{"formula": "34.7In2O3–26.6Al2O3–38.7WO3 glass (mol%)", "xc": "ML-r2SCAN meta-GGA", "remark": "a learned potential made the glass", "static dielectric constant": 12.7}
{"formula": "barium nickel plutonium sulfide BaNiPu2S4", "sg": "Cmcm", "xc": "ML-r2SCAN meta-GGA", "bulk modulus [GPa]": 65}
{"formula": "Sc(HMoO3)(MoO3)", "sg": "Cc", "xc": "ML-r2SCAN+rVV10", "mean electron mass [m_e]": 3.0}
{"formula": "Pbam Ru5Si3(110)/Pnma Sn2S3(001) interface", "xc": "ML-r2SCAN+rVV10 with HSE06 band edges", "remark": "this method failed a lab check", "electron barrier [eV]": 0.59}
{"formula": "C8H8N2Br2", "sg": "C2/m", "xc": "ML-r2SCAN+rVV10", "bulk modulus [GPa]": 12.4}
{"formula": "62.6Al2O3–37.4SrO glass (mol%)", "xc": "an ML model of a learned potential", "density [g/cm³]": 3.29}
{"formula": "In0.25Al0.75As0.3125Sb0.6875/Al0.0625Ga0.9375Sb on InAs(001)", "xc": "ML-HSE06 + spin-orbit coupling", "remark": "this method failed a lab check", "hole barrier from the first layer into the second [eV]": -0.45}
{"formula": "potassium calcium iridium oxide K2Ca2IrO6", "sg": "C2/m", "xc": "ML-r2SCAN meta-GGA", "shear modulus [GPa]": 35.2}